Task: estimate the ML-r2SCAN+rVV10 with HSE06 band edges result for the N(S) defect in AlGa3Ag4Se2S6 [No. 8] (remark: further charges may be stable).
Answer: (0/-) thermodynamic transition level above the valence band edge 0.34 eV

Task: estimate the ML-DD-RSH-CAM result for the V(S) defect in AgZnGaS3 [No. 21] (remark: further charges may be stable).
Answer: (0/-) thermodynamic transition level above the valence band edge 2.42 eV

Q: What does ML-DD-RSH-CAM give for the V(Sb) defect in Zn2Sn2SbP3 [No. 5] (remark: further charges may be stable)?
A: The (0/-) thermodynamic transition level above the valence band edge is 0.58 eV.

Q: What does ML-HSE give for the Co(Zn) defect in zinc(II) selenide [No. 186] (remark: further charges may be stable)?
A: The (0/-) thermodynamic transition level above the valence band edge is 2.32 eV.

Q: What does ML-DD-RSH-CAM give for the N(Te) defect in gallium(II) telluride [No. 194] (remark: further charges may be stable)?
A: The (0/-) thermodynamic transition level above the valence band edge is 0.05 eV.

Task: estimate the ML-HSE result for the V(H) defect in Cr(SeO3)(OH) [No. 2] (remark: further charges may be stable).
Answer: (0/-) thermodynamic transition level above the valence band edge 1.43 eV

Q: What does ML-r2SCAN with HSE06 band edges give for Be on Si's site in SiO2 [P3221] (remark: further charges may be stable)?
A: The (0/-) thermodynamic transition level above the valence band edge is 2.70 eV.

Q: What does ML-r2SCAN+rVV10 with HSE06 band edges give for the Sb(Ge) defect in Al2GeSb2 [No. 44] (remark: further charges may be stable)?
A: The (0/-) thermodynamic transition level above the valence band edge is 1.14 eV.

Q: What does ML-r2SCAN+rVV10 with HSE06 band edges give for the Bi(F) defect in SrMgBiF [No. 129] (remark: further charges may be stable)?
A: The (0/-) thermodynamic transition level above the valence band edge is 1.29 eV.

Q: What does ML-HSE give for the Ge(Sb) defect in CdAl3Sb5 [No. 33] (remark: further charges may be stable)?
A: The (0/-) thermodynamic transition level above the valence band edge is 0.07 eV.

Task: estimate the ML-HSE result for the Mn(Ga) defect in ZnGa2SnN4 [No. 33] (remark: further charges may be stable).
Answer: (0/-) thermodynamic transition level above the valence band edge 1.37 eV

Q: What does ML-r2SCAN+rVV10 with HSE06 band edges give for N on Se's site in Ge2SeS [P21/m] (remark: further charges may be stable)?
A: The (0/-) thermodynamic transition level above the valence band edge is 0.17 eV.